# Machine-learning estimates for possibly hypothetical materials

## monolayer MoSSe (S side down) supported on Ga(010)
ML-r2SCAN+rVV10 with HSE06 band edges results
remark: this method failed a lab check
ΦBn: 0.4 eV

## CaPd2AsP in I4/mmm
ML-DFT (r2SCAN) results
intrinsic resistivity at 300 K: 27 micro-ohm cm